crystal & space group & functional & incompressibility K [GPa] \\
\hline
Zr4TeS5 & P-1 & ML-r²SCAN+rVV10 & 60 \\